the a-SiO$_{2}$/a-HfO$_{2}$ heterostructure with a ternary oxide interlayer of 50 cation% Ga and 50 cation% P was studied in ML-r²SCAN (remark: a learned potential made the glass; this method failed a lab check; the HfO2 is largely crystalline), where its Vth change equals -0.155 V.